compound  symmetry  case  method  remark  result
GaAs/AlP$_{0.625}$As$_{0.375}$ heterostructure on a (001) AlAs substrate  -  -  ML-HSE06 + spin-orbit coupling  this method failed a lab check  electron barrier from the first layer into the second -0.17 eV
monoclinic B$_{24}$Si$_3$O$_2$  Cm  -  ML-r²SCAN+rVV10  -  predicted band gap 2.14 eV
K7NaTi12Se24  Imma  (103) surface  ML-RPBE  -  adsorption energy of H by RPBE 0.08 eV
monoclinic zinc vanadium plutonium oxide (ZnVPuO$_4$)  P2/m  -  ML-r²SCAN+U  -  hole mass 5.5 m_e
tetragonal calcium europium silver arsenide (CaEu$_3$Ag$_5$As$_5$)  I4/mmm  -  ML-DFT-r2SCAN  -  predicted band gap 0.00 eV
Ba$_2$PdF$_6$(100) [Cmce] grown on Cu$_2$CdSiTe$_4$(001) [I-42m]  -  -  ML-r²SCAN+rVV10  this method failed a lab check  work of separation 0.50 J/m²
trigonal AgScP$_2$Se$_6$  P-31c  substitutional ruthenium on the scandium site (Ru$_{Sc}$)  an ML model of the study of a defect (r²SCAN, against HSE06's band edges, with one trapped carrier's self-interaction removed)  further charges may be stable  defect's formation energy in mid-gap, under the growth that favours it 0.74 eV
Si(110) [Fd-3m]/TlBiS$_2$(01-12) [R-3m] interface  -  -  ML-r²SCAN+rVV10 with HSE06 band edges  -  valence offset (film less substrate) 0.02 eV
Zr3Pt  Pm-3n  (111) surface  ML-DFT-r2SCAN  -  surface energy 1.80 J/m2
hexagonal lanthanum neptunium chloride (LaNpCl$_6$)  P-6  -  ML-DFT-r2SCAN  -  electronic permittivity by r2SCAN 3.89
Ga$_{0.8125}$In$_{0.1875}$P/MgS$_{0.625}$Se$_{0.125}$Te$_{0.25}$ heterostructure on a (001) GaAs substrate  -  -  ML-HSE06 + spin-orbit coupling  this method failed a lab check  electron barrier from the first layer into the second 0.28 eV
monoclinic Y-Pt compound YPt$_2$  P2$_1$/c  -  ML-DFT-HSE06  -  predicted band gap 0.00 eV
β-Al0.5Ga1.5O3/β-AlIn0.5Ga0.5O3 on β-Al1.5In0.25Ga0.25O3(010)  -  -  an ML model of a dielectric-dependent hybrid + spin-orbit coupling  this method failed a lab check  hole barrier from the first layer into the second 0.07 eV
Ba2La3Al4  P21/c  -  ML-DFT-r2SCAN  -  plasma frequency 1.37 eV
orthorhombic zirconium aluminum carbide (Zr$_3$AlC)  Pnma  (001) face  ML-r²SCAN+rVV10  -  surface energy 2.17 J/m2
triclinic potassium osmium beryllium hydride (KOsBeH$_7$)  P1  diffusion of interstitial hydrogen, path: the easiest  ML-r²SCAN on a learned potential's paths  -  migration barrier 0.34 eV
tetragonal Eu-Pd-Bi compound EuPd$_2$Bi$_2$  P4/nmm  (001) face  ML-r²SCAN+rVV10  -  work function 3.79 eV
rhombohedral germanium selenide  R3m  -  ML-HSE06+D3  -  energy of formation -0.20 eV/atom
crystalline NbPd on amorphous HfO2 with 2 O/nm² between them  -  -  ML-DFT-r2SCAN  a learned potential made the glass; this method failed a lab check  effective work function 4.16 eV
amorphous Al54Ta37Ti9 oxide  -  -  ML-r²SCAN+rVV10  a learned potential made the glass  formation energy -3.14 eV/atom
Al(110) [Fm-3m]/SiO$_2$(100) [I-42d] interface  -  -  ML-r²SCAN+rVV10 with HSE06 band edges  this method failed a lab check  electron barrier 2.75 eV
BaRh6As4  P-6m2  -  ML-DFT-r2SCAN  -  plasma frequency 2.94 eV
Ca3Al3NbGe2O14  P321  Ca migration by the vacancy mechanism, charge: 2, path: the easiest  ML-HSE06 on a learned potential's paths  -  migration barrier 1.65 eV
rhombohedral scandium yttrium indium selenide (ScYIn$_2$Se$_4$)  R32  -  ML-r²SCAN+rVV10  without LO-TO splitting  top optical phonon 244 cm-1
La$_5$Si$_3$ contact on GaN(000-1)  -  -  ML-r²SCAN with HSE06 band edges  this method failed a lab check  electron barrier 0.96 eV
Zr2Pd2Cu2InRh  R3m  -  ML-DFT-r2SCAN  -  shear modulus 32.2 GPa
tetragonal terbium aluminum cobalt hydride (Tb$_2$AlCo$_3$H$_5$)  I-4  (301) face  ML-DFT-r2SCAN  -  surface energy 1.37 J/m2
bilayer HgTeSe  -  -  ML-r²SCAN+rVV10  this method failed a lab check  work of separation 0.380 J/m²
ZnO-SnO$_2$-TiO$_2$ glass (molar ratio 58:29:13)  -  -  ML-r²SCAN+rVV10  a learned potential made the glass  formation energy -1.90 eV/atom
ZnBe2SiO6  Pc  -  ML-DFT-HSE06  -  predicted band gap 4.95 eV
Sc3RuC4 on β-Ga2O3(001)  -  -  ML-r²SCAN with HSE06 band edges  this method failed a lab check  electron barrier -0.14 eV
Li$_2$S(110) [Fm-3m]/PrOBr(001) [P4/nmm] interface, fit 2  -  -  ML-r²SCAN+rVV10 with HSE06 band edges  4f levels left out  valence offset (film less substrate) 1.84 eV